# Neural-network predictions (not calculations)

[ML-r2SCAN] La4B6O15 [C2/c]: CBM effective mass = 9.7 m_0
[ML-r2SCAN+rVV10] Sr4N2F5 [C2]: CBM effective mass = 4.7 m_0
[ML-r2SCAN+rVV10] KBS3 [Cc]: CBM effective mass = 2.12 m_0
[ML-r2SCAN+U] LaVO3 [P21/m]: CBM effective mass = 2.9 m_0
[ML-r2SCAN+rVV10] C28H26N2O4Ti [C2]: CBM effective mass = 12.7 m_0
[ML-r2SCAN+U] In3VF6 [Pnnm]: CBM effective mass = 13.3 m_0
[ML-HSE06 with spin-orbit coupling where it matters, over all directions] N2SeS2O2 [C2/c]: CBM effective mass = 1.66 m_0
[ML-r2SCAN] AlMoSbO6 [P-31c]: CBM effective mass = 4.7 m_0
[ML-r2SCAN] Er3GaS6 [Pm]: CBM effective mass = 0.73 m_0
[ML-r2SCAN] Ba2Zr7S16 [R-3]: CBM effective mass = 1.55 m_0
[ML-r2SCAN+U] Na3CoO(CO3)2 [P-1]: CBM effective mass = 19.7 m_0
[ML-r2SCAN+U] Ca2ZrPdO6 [R-3c]: CBM effective mass = 0.84 m_0